## Ca$_7$Zn$_4$Cd$_8$Hg$_{14}$Se$_{33}$ (P$\bar{4}$m2, tetragonal), for T = 300 K
ML-r2SCAN+rVV10 results
lattice thermal conductivity without isotope scattering: 0.46 W/m·K

## BaZn$_2$O$_3$ (Cmc2$_1$, orthorhombic), temperature: 300
ML-DFT (r2SCAN) results
direction-averaged phonon thermal conductivity of the isotopically pure crystal at 300 K from the Boltzmann transport equation with r2SCAN: 3.6 W/m·K

## SrCu$_2$(PO$_4$)$_2$ (P2$_1$/c, monoclinic), for T = 300 K
ML-DFT (r2SCAN) results
lattice thermal conductivity without isotope scattering: 2.13 W/m·K

## KGeSb (P3m1), temperature: 300
ML-DFT (r2SCAN) results
direction-averaged phonon thermal conductivity of the isotopically pure crystal at 300 K from the Boltzmann transport equation with r2SCAN: 2.69 W/m·K

## Na$_3$CrSnSe$_4$S$_3$ (C2/m, monoclinic)
ML-DFT (r2SCAN) results
direction-averaged phonon thermal conductivity of the isotopically pure crystal at 300 K from the Boltzmann transport equation with r2SCAN: 1.50 W/m·K

## K$_4$ZrTe$_4$ (P2$_1$/c, monoclinic)
ML-DFT (r2SCAN) results
direction-averaged phonon thermal conductivity of the isotopically pure crystal at 300 K from the Boltzmann transport equation with r2SCAN: 0.314 W/m·K

## SiSc$_2$TeO$_8$ (Cmmm, orthorhombic), for T = 300 K
ML-r2SCAN+U results
lattice thermal conductivity without isotope scattering: 19.1 W/m·K

## Mg3HgS4 (Cmmm), at 300 K
ML-DFT (r2SCAN) results
lattice thermal conductivity without isotope scattering: 2.40 W/m·K

## Cs$_7$SrSb$_7$Pt (P$\bar{4}$3n, cubic), for T = 300 K
ML-DFT (r2SCAN) results
lattice thermal conductivity without isotope scattering: 0.273 W/m·K

## HfTiSeS$_5$ (Pm, monoclinic), for T = 300 K
ML-r2SCAN+rVV10 results
lattice thermal conductivity without isotope scattering: 7.3 W/m·K

## V$_2$Cu$_2$O$_7$ (Fd$\bar{3}$m, cubic)
ML-DFT (r2SCAN) results
direction-averaged phonon thermal conductivity of the isotopically pure crystal at 300 K from the Boltzmann transport equation with r2SCAN: 2.15 W/m·K

## YCu$_3$O$_2$(SO$_3$)$_2$Cl (Pmmn, orthorhombic), for T = 300 K
ML-DFT (r2SCAN) results
lattice thermal conductivity without isotope scattering: 1.06 W/m·K

## BiGeTe$_3$ (P$\bar{3}$1m, trigonal)
ML-r2SCAN+rVV10 results
direction-averaged phonon thermal conductivity of the isotopically pure crystal at 300 K from the Boltzmann transport equation with r2SCAN: 2.00 W/m·K

## ordered Mg$_{0.25}$Cd$_{0.75}$S (P$\bar{4}$3m, cubic), for T = 300 K
ML-r2SCAN+rVV10 results
lattice thermal conductivity without isotope scattering: 8.4 W/m·K

## TlBiCdCl$_6$ (P42$_1$2, tetragonal)
ML-r2SCAN+rVV10 results
direction-averaged phonon thermal conductivity of the isotopically pure crystal at 300 K from the Boltzmann transport equation with r2SCAN: 0.44 W/m·K

## Cs$_3$U$_2$O$_6$(PO$_4$) (C2/c, monoclinic)
ML-DFT (r2SCAN) results
direction-averaged phonon thermal conductivity of the isotopically pure crystal at 300 K from the Boltzmann transport equation with r2SCAN: 0.66 W/m·K

## KCu(SeO$_4$)$_2$ (P$\bar{1}$, triclinic), for T = 300 K
ML-DFT (r2SCAN) results
lattice thermal conductivity without isotope scattering: 1.63 W/m·K

## Ca$_2$SbH (P4/nmm, tetragonal), for T = 300 K
ML-DFT (r2SCAN) results
lattice thermal conductivity without isotope scattering: 4.7 W/m·K

## Ba18Ge3P16 (P-43n), at 300 K
ML-r2SCAN+rVV10 results
lattice thermal conductivity without isotope scattering: 1.39 W/m·K

## NiCaO$_2$ (C2/m, monoclinic)
ML-DFT (r2SCAN) results
direction-averaged phonon thermal conductivity of the isotopically pure crystal at 300 K from the Boltzmann transport equation with r2SCAN: 14.2 W/m·K

## CaAgF$_3$ (Pnma, orthorhombic), for T = 300 K
ML-DFT (r2SCAN) results
lattice thermal conductivity without isotope scattering: 1.11 W/m·K

## Rb$_2$Hg$_3$Te$_2$S$_2$ (Pbcn, orthorhombic), temperature: 300
ML-DFT (r2SCAN) results
direction-averaged phonon thermal conductivity of the isotopically pure crystal at 300 K from the Boltzmann transport equation with r2SCAN: 0.34 W/m·K

## Cs$_7$In$_8$BAs$_{16}$S$_{48}$ (P$\bar{4}$, tetragonal), temperature: 300
ML-DFT (r2SCAN) results
direction-averaged phonon thermal conductivity of the isotopically pure crystal at 300 K from the Boltzmann transport equation with r2SCAN: 0.36 W/m·K

## Ca2ThGe8O20 (I422), at 300 K
ML-DFT (r2SCAN) results
lattice thermal conductivity without isotope scattering: 2.03 W/m·K